According to an ML model of a learned potential, Al18Ge18As18S46 glass (at.%) has a mass density of 3.13 g/cc.